ML-r²SCAN gives magnesium pyrovanadate in P2/m, no. 10 an elastic constant C12 of 63 GPa.
ML-r²SCAN gives Ti4AlSiN2 in P-6m2, no. 187 an elastic constant C12 of 91 GPa.
ML-r²SCAN predicts that ZrMnGa in Amm2, no. 38 has an elastic constant C12 of 49 GPa.
ML-r²SCAN gives Th3Co2Si4 in C2/m, no. 12 an elastic constant C12 of 86 GPa.
ML-r²SCAN predicts that Mg6Sc7Zn7In3 in P-6m2 has an elastic constant C12 of 41 GPa.
ML-r²SCAN predicts that Y4MgAl4Ir4Ru in P-3 has an elastic constant C12 of 102 GPa.
ML-r2SCAN+rVV10 gives ZnGa2Se4 in I-4 an elastic constant C12 of 35 GPa.
ML-r²SCAN gives Ca2Fe5Si4 in C2/m an elastic constant C12 of 50 GPa.